Q: What does an ML model of a dielectric-dependent hybrid with spin–orbit coupling give for the lead titanate–BaTixGe1−xO3 (x = 0.5) heterointerface, (001) orientation, at the in-plane lattice constant of LSAT (remark: this method failed a lab check)?
A: The ΔE_c (BaTi0.5Ge0.5O3 relative to PbTiO3) is 0.99 eV.

Q: What does ML-r2SCANh give for Ba2CrPaS6 in P2_1/c, #14?
A: The formation enthalpy is -1.99 eV/atom.

Task: estimate the ML-r2SCAN with HSE06 band edges result for a B-for-Si substitution in Ti2Pt2SnSi in Pm, #6 (in the growth that favours it most) (remark: further charges may be stable).
Answer: defect formation energy with E_F halfway between the VBM and CBM 2.69 eV

Q: What does ML-r2SCAN give for the Ba3Ti2O7(105) surface in I4/mmm, #139 (from the bulk band edges)?
A: The E_vac − E_VBM is 5.04 eV.

Task: estimate the ML-r2SCAN+rVV10 result for Zr2LaMnSe5 in Cmc2_1, #36.
Answer: estimated bandgap 0.00 eV

Q: What does ML-HSE06 with spin–orbit coupling give for In0.5625Al0.4375As0.3125Sb0.6875/In0.0625Ga0.9375Sb on InAs0.6875P0.3125(001) (remark: this method failed a lab check)?
A: The ΔE_c (In0.0625Ga0.9375Sb relative to In0.5625Al0.4375As0.3125Sb0.6875) is -0.01 eV.

Task: estimate the ML-HSE06 with spin–orbit coupling result for the Zn0.875Mg0.125Se0.6875Te0.3125–Al0.5Ga0.5As0.1875P0.8125 heterointerface, (110) orientation, at the in-plane lattice constant of GaSb (remark: this method failed a lab check).
Answer: ΔE_v (Zn0.875Mg0.125Se0.6875Te0.3125 relative to Al0.5Ga0.5As0.1875P0.8125) -0.36 eV

Task: estimate the ML-r2SCAN result for La2AgSe in R3m, #160.
Answer: formation enthalpy -1.16 eV/atom

Task: estimate the ML-r2SCAN result for BiRu on a-ZrO2 (remark: a learned potential made the glass; this method failed a lab check).
Answer: gate electrode EWF 4.34 eV

Task: estimate the ML-r2SCAN+rVV10 with HSE06 band edges result for monolayer Bi2Se3 on Ca2N (remark: this method failed a lab check).
Answer: electron injection barrier -0.71 eV

Q: What does ML-r2SCAN give for V6Mo3Al8 in P6_3/mcm, #193?
A: The bulk modulus is 146 GPa.

Task: estimate the ML-r2SCAN+rVV10 with HSE06 band edges result for a tetragonal copper zinc germanium selenide (001)/rhombohedral IGZO (11-20) heterostructure.
Answer: ΔE_v (Cu2ZnGeSe4 relative to InGaZnO4) 1.82 eV